# Estimates from a network trained on simulations for possibly hypothetical materials (not calculations)

With ML-r²SCAN, we obtain for Pd9OsFe2Ga8 (space group P63/mmc, No. 194) a resistivity scaling figure of merit ρλ for the best axis of 19 ×10⁻¹⁶ Ω m².

Calculations on GaZn4Pd3Ca2 (space group P-4m2, No. 115) with ML-r²SCAN yield a resistivity scaling figure of merit ρλ for the best axis of 12 ×10⁻¹⁶ Ω m².